ML estimates for materials that may not exist:

ML-r²SCAN run on niobium iridium telluride Nb₂IrTe₄ in No. 12 finished: bulk modulus B = 84 GPa
ML-r2SCAN+U run on potassium calcium molybdenum oxide K₃Ca₂MoO₆ in No. 12 finished: m*_DOS (electrons) = 5.5 m_0